Crystal, Symmetry, Method, Result
Li2Ni3TeO8, C2/m, ML-HSE06 hybrid DFT, electronic dielectric constant 4.74
HfFe2O4, "P63, #173", ML-HSE06 hybrid DFT, electronic dielectric constant 4.44
GaZn10CuS12, "Cm, #8", ML-r2SCAN meta-GGA, electronic part of the relative permittivity at the r²SCAN level 5.89
CaMgZn2As8, F-43m, ML-r2SCAN meta-GGA, electronic part of the relative permittivity at the r²SCAN level 12.2
CaWON2, Pccn, ML-HSE06 hybrid DFT, electronic dielectric constant 7.65
CuMgYP2, "P3m1, #156", ML-r2SCAN meta-GGA, electronic part of the relative permittivity at the r²SCAN level 12.0
Al2SSe2, "R-3m, #166", ML-r2SCAN and r2SCAN+rVV10, electronic dielectric constant 6.62
Li2Cu2P2O7F2, "P-3m1, #164", ML-HSE06 hybrid DFT, electronic dielectric constant 2.67